Q: What does ML-DFT-r2SCAN give for monoclinic In₆O₃Ge₂ (C2/m)?
A: The phonon free energy at 298 K is -35 meV atom⁻¹.

Q: What does ML-r2SCAN+U give for cubic Sr₄CaMn₃Bi₄O₁₈ (Im-3m)?
A: The phonon free energy at 298 K is 16 meV atom⁻¹.

Q: What does ML-r2SCAN+U+rVV10 give for triclinic Nb₂OCl₈ (P-1)?
A: The phonon free energy at 298 K is -15 meV atom⁻¹.

Task: estimate the ML-DFT-r2SCAN result for trigonal Sr₃Sn₂Cu₂P₄ (P-3m1).
Answer: phonon free energy at 298 K -28 meV atom⁻¹

Task: estimate the ML-r2SCAN+rVV10 result for monoclinic C₂H₃KS₃ (P2₁/c).
Answer: phonon free energy at 298 K 109 meV atom⁻¹

Task: estimate the ML-DFT-r2SCAN result for triclinic SrWN₃ (P1).
Answer: phonon free energy at 298 K 40 meV atom⁻¹

Q: What does ML-DFT-r2SCAN give for Li3ZnNi2Se3O12F3 (P-421c)?
A: The phonon free energy at 298 K is 44 meV atom⁻¹.

Task: estimate the ML-r2SCAN+U result for PtSeO4 (Pnma).
Answer: phonon free energy at 298 K 42 meV atom⁻¹

Q: What does ML-DFT-r2SCAN give for trigonal La₆Ti₂VGeO₁₄ (P3)?
A: The phonon free energy at 298 K is 20 meV atom⁻¹.

Task: estimate the ML-DFT-r2SCAN result for trigonal CaSn(BO₃)₂ (P3).
Answer: phonon free energy at 298 K 80 meV atom⁻¹

Task: estimate the ML-DFT-r2SCAN result for cubic TiIn₁₂ (Im-3).
Answer: phonon free energy at 298 K -73 meV atom⁻¹

Q: What does ML-r2SCAN+rVV10 give for monoclinic AsSeSi (P2₁)?
A: The phonon free energy at 298 K is -11 meV atom⁻¹.

Task: estimate the ML-DFT-r2SCAN result for wurtz-stannite Li₂CdGeO₄.
Answer: phonon free energy at 298 K 46 meV atom⁻¹

Q: What does ML-DFT-r2SCAN give for monoclinic Ca₂V₂O₇ (C2/c)?
A: The phonon free energy at 298 K is 42 meV atom⁻¹.

Q: What does ML-DFT-r2SCAN give for TiRu3 (P63/mmc)?
A: The phonon free energy at 298 K is -15 meV atom⁻¹.

Q: What does ML-r2SCAN+U give for trigonal Ba₃CrNb₂O₉ (P-3m1)?
A: The phonon free energy at 298 K is 28 meV atom⁻¹.

Task: estimate the ML-r2SCAN+rVV10 result for CrS2 (P63/mmc).
Answer: phonon free energy at 298 K 25 meV atom⁻¹

Q: What does ML-r2SCAN+U+rVV10 give for hexagonal RbCoCl₃ (P6₃/mmc)?
A: The phonon free energy at 298 K is -40 meV atom⁻¹.

Q: What does ML-DFT-r2SCAN give for monoclinic Sr₂BiInO₆ (P2₁/c)?
A: The phonon free energy at 298 K is 16 meV atom⁻¹.

Q: What does ML-DFT-r2SCAN give for tetragonal Ca₁₁As₆O₃ (I4/mcm)?
A: The phonon free energy at 298 K is -12 meV atom⁻¹.

Q: What does ML-DFT-r2SCAN give for orthorhombic CuAuTl₂S₄ (Fmm2)?
A: The phonon free energy at 298 K is -47 meV atom⁻¹.

Q: What does ML-DFT-r2SCAN give for SrB4O7 (Pmc21)?
A: The phonon free energy at 298 K is 108 meV atom⁻¹.

Task: estimate the ML-DFT-r2SCAN result for monoclinic GaIn₂P₃ (Cc).
Answer: phonon free energy at 298 K -6 meV atom⁻¹

Q: What does ML-DFT-r2SCAN give for orthorhombic V₃AgC (Cmcm)?
A: The phonon free energy at 298 K is 17 meV atom⁻¹.